a-B0.5Mg0.46Sr0.04O1.141N0.073
functional: ML-DFT-r2SCAN
remark: a learned potential made the glass
εs: 7.37

amorphous 78.6Al2O3·12.5SiO2·8.9CaO
functional: ML-DFT-r2SCAN
remark: a learned potential made the glass
εs: 8.4

a-Si0.72Mg0.28O0.688N0.688
functional: ML-DFT-r2SCAN
remark: a learned potential made the glass
εs: 8.1

amorphous Zr29Se71
functional: ML-DFT-r2SCAN
remark: a learned potential made the glass
εs: 19.0

amorphous 69.3SiO2-23.5Y2O3-7.2B2O3 (mol%)
functional: ML-DFT-r2SCAN
remark: a learned potential made the glass
εs: 8.6

amorphous Si50B31P19 oxide
functional: ML-DFT-r2SCAN
remark: a learned potential made the glass
εs: 3.89

a-Si14As4Te59Se23
functional: ML-DFT-r2SCAN
remark: a learned potential made the glass
εs: 18.4

amorphous Al72Ta28 oxide
functional: ML-DFT-r2SCAN
remark: a learned potential made the glass
εs: 11.1

amorphous 86SiO2·14TiO2
functional: ML-DFT-r2SCAN
remark: a learned potential made the glass
εs: 4.53

amorphous 52ZnO-39WO3-9PbO (mol%)
functional: ML-DFT-r2SCAN
remark: a learned potential made the glass
εs: 12.7

amorphous Zn52In29S19 oxide
functional: ML-DFT-r2SCAN
remark: a learned potential made the glass
εs: 12.3

amorphous Nb43Ti33Ge24 oxide
functional: ML-DFT-r2SCAN
remark: a learned potential made the glass
εs: 18.5

a-Si0.52Ba0.32B0.16O0.565N0.69
functional: ML-DFT-r2SCAN
remark: a learned potential made the glass
εs: 10.3

amorphous La82Al14Zr4 oxide
functional: ML-DFT-r2SCAN
remark: a learned potential made the glass
εs: 24.6

amorphous 72.4Ta2O5·27.6GeO2
functional: ML-DFT-r2SCAN
remark: a learned potential made the glass
εs: 16.4

amorphous Si67Al21Ba12 oxynitride with 31% N
functional: ML-DFT-r2SCAN
remark: a learned potential made the glass
εs: 7.7

a-Ge13As15Se72
functional: ML-DFT-r2SCAN
remark: a learned potential made the glass
εs: 8.8

amorphous 47.6SiO2-30.5HfO2-14La2O3-7.9Ta2O5 (mol%)
functional: ML-DFT-r2SCAN
remark: a learned potential made the glass
εs: 12.9

amorphous Ba37Mo35Si28 oxide
functional: ML-DFT-r2SCAN
remark: a learned potential made the glass
εs: 10.6

amorphous 57.9SiO2-20.8Ga2O3-16.4SrO-5Y2O3 (mol%)
functional: ML-DFT-r2SCAN
remark: a learned potential made the glass
εs: 8.1

a-Sn19Se81
functional: ML-DFT-r2SCAN
remark: a learned potential made the glass
εs: 11.0

a-Si0.56Al0.44O1.004N0.517
functional: ML-DFT-r2SCAN
remark: a learned potential made the glass
εs: 7.37

amorphous Zr65Bi23Ti12 oxide
functional: ML-DFT-r2SCAN
remark: a learned potential made the glass
εs: 25.3

amorphous 53.1HfO2-34.7TiO2-10.2ZrO2-2Al2O3 (mol%)
functional: ML-DFT-r2SCAN
remark: a learned potential made the glass
εs: 22.0

a-Si59N14H27 (mass density 1.806 g cm⁻³)
functional: ML-DFT-r2SCAN
remark: a learned potential made the glass
εs: 9.1

amorphous Nb88Zn7Sb5 oxide
functional: ML-DFT-r2SCAN
remark: a learned potential made the glass
εs: 23.5

amorphous As51In27Zn22 oxide
functional: ML-DFT-r2SCAN
remark: a learned potential made the glass
εs: 11.5

amorphous La91Co9 oxide
functional: ML-DFT-r2SCAN
remark: a learned potential made the glass
εs: 25.8

amorphous In56Hf31W13 oxide
functional: ML-DFT-r2SCAN
remark: a learned potential made the glass
εs: 17.5

a-Zr0.81Al0.19O1.16N0.497
functional: ML-DFT-r2SCAN
remark: a learned potential made the glass
εs: 24.5

amorphous 49SiO2-40MgO-11WO3 (mol%)
functional: ML-DFT-r2SCAN
remark: a learned potential made the glass
εs: 6.88

amorphous Se53La47 oxynitride with 49% N
functional: ML-DFT-r2SCAN
remark: a learned potential made the glass
εs: 17.7